These calculated values have been blurred a little, so none is exact.

This section concerns Bi in place of Ge or Si at the interface of Si0.75Ge0.25 on Si(001) (1.69×10¹⁴ per cm²) (remark: the alloy is an ordered stand-in), whose ΔE_seg (bulk Si → interface) in approximate DFT-HSE06 is about 0.0 eV.
Going by approximate PBE0, the (0/1+) thermodynamic transition level above the valence band edge for a Cl-on-O substitution in monoclinic zirconia should be about 5.21 eV.
Note that the approximate r²SCAN with HSE06 band edges p-SBH for HfRu on InAs(001) (remark: this method failed its lab check) is 0.9 eV.
The table lists the approximate DFT-r2SCAN metastable (6-/5-) thermodynamic transition level above the valence band edge for C on Al's site next to C on Al's site in alpha-Al2O3 (R-3c) (remark: C_Al–C_Al(-6) may not be converged) as 5.4 eV.
For substitutional Ge complexed with N at an interstitial site in diamond cubic silicon (#227), the binding energy (isolated defects minus complex) for neutral defects expected from approximate DFT-HSE06 is about -0.04 eV.
For the (0/1+) thermodynamic transition level above the valence band edge of Sr on La's site next to interstitial H in hexagonal La2O3 (P-3m1) (remark: the host may rearrange around Sr_La–H_i(+1)), approximate DFT-HSE06 yields 0.90 eV.
Q: What is the approximate DFT-HSE06 binding energy (isolated defects minus complex) for neutral defects for a S-on-C substitution complexed with N at an interstitial site in 4H-silicon carbide (remark: N_i can rearrange into a lower defect)? A: about 1.76 eV.
The approximate PBE0 binding energy (isolated defects minus complex) for Sc_{Hf}^{1+} + Ti_{Hf}^{0} ⇌ (Sc_{Hf}–Ti_{Hf})^{1+} for a Sc-on-Hf substitution complexed with a Ti-on-Hf substitution in ferroelectric orthorhombic hafnium oxide (remark: the host may rearrange around Sc_Hf–Ti_Hf(+1); the host may rearrange around Sc_Hf(+1)) is about 0.54 eV.
Property: shift in the Schottky barrier for electrons; system: the As-for-Ge substitution at plane 4, site 3 (1 Ge + 3 Si coordination) in a-Ti0.50(Si,Ge)0.50-on-Si0.5Ge0.5 contact sample 2; approximate r²SCAN (VASP, unrelaxed, k points: 8) value: about -0.28 eV.
The approximate DFT-r2SCAN result for the diffusion activation energy of diffusion of the Si_{Ta}-v_{Ta} complex in bcc tantalum is about 3.6 eV.
